Learned estimates of DFT results for materials that may not exist (not calculations)

Within ML-r2SCAN+U, yttrium aluminum iridium fluoride (Y2Al3IrF18) (space group P4_2nm) is found to have a phonon band centre of 327 cm^-1.

Ca2InRhO6 (space group P21/c) was studied in ML-r2SCAN, where its θD (from mean phonon frequency) equals 620 K.